| crystal | method | remark | interlayer separation energy [J m⁻²] |
|---|---|---|---|
| two-layer Ta3RhSe8 slab | ML-r2SCAN+rVV10 | this method failed a lab check | 0.342 |